Surrogate-model predictions (not simulated directly)

[ML-DFT (r2SCAN)] Y2ScRh4Al (#65): bulk elastic modulus = 138 GPa
[ML-DFT (r2SCAN)] PbHf4(PO4)6 (#148): heat of formation = -2.9 eV atom⁻¹
[ML-r2SCAN and r2SCAN+rVV10] Ba4Sr3CaMg4P8 (Cmc21): high-frequency dielectric constant = 7.4
[ML-r2SCAN+U] MgSe2Al6O12 (#141), neutral oxygen vacancy (VO), μ_O at the O-rich limit: formation enthalpy = 4.3 eV
[ML-DFT (r2SCAN)] CaMgB12 (#123) (remark: without LO-TO splitting): top zone-centre optical mode = 1223 1/cm
[ML-r2SCAN+rVV10] HfSeS (P212121), temperature: 300: directionally averaged lattice thermal conductivity κl at 300 K for a monoisotopic composition (Peierls–Boltzmann equation, r2SCAN) = 6 W/m·K
[ML-r2SCAN+rVV10] SnSe (#62): directionally averaged lattice thermal conductivity κl at 300 K for a monoisotopic composition (Peierls–Boltzmann equation, r2SCAN) = 1.9 W/m·K
[ML-DFT (r2SCAN)] BaRaZrBiO6 (#38): ħω_p = 2.3 eV
[ML-DFT (r2SCAN)] LaCuO2 (#194), neutral copper vacancy (VCu), μ_Cu at the Cu-rich limit: formation enthalpy = 1.7 eV
[ML-r2SCAN+rVV10 with HSE06 band edges] DyCl3(010) (Cmcm)/BiAlO3(11-20) (R3c) heterojunction (remark: 4f levels left out): valence band lineup (film measured from the substrate) = -0.7 eV
[ML-r2SCAN+rVV10 with HSE06 band edges] monolayer MoSe2/1T-TaSe2 interface (remark: this method failed a lab check): φBn = 1.1 eV
[ML-r2SCAN+rVV10] AgSbF6(110) (Ia-3) on top of 4H SiC(11-20) (remark: this method failed a lab check): work of separation W_sep = 1.8 J/m²
[ML-r2SCAN+rVV10 with HSE06 band edges] Gd2Ti2O7(110) (Fd-3m)/ZnO(10-10) (P63mc) heterojunction (remark: 4f levels left out): valence band lineup (film measured from the substrate) = -0.8 eV
[ML-r2SCAN and r2SCAN+rVV10] Al2SiTe (#122): static dielectric constant ε0 = 12
[ML-r2SCAN+rVV10 with HSE06 band edges] AlInN2(010) (Pmc21) [wurtzite (10-10)]/Ba2ZnO3(001) (C2/c) heterojunction, coincidence cell 2: valence band lineup (film measured from the substrate) = 0.8 eV
[ML-r2SCAN+rVV10] non-crystalline LiSiCaON (19.8 at.% Li, 15.8 at.% Si, 13.8 at.% Ca, 41 at.% O and 9.6 at.% N) (remark: a learned potential made the glass): E_form = -2.6 eV atom⁻¹